Surrogate-model predictions.

Cs$_{4}$K$_{3}$Pd$_{2}$I$_{11}$ (I4/mmm, no. 139) was studied in ML-r2SCAN+rVV10, where its predicted energy band gap equals 1.1 eV.

Cu6CdPd2Sn3S12 (I-4) was studied in ML-r2SCAN meta-GGA, where its predicted energy band gap equals 0.0 eV.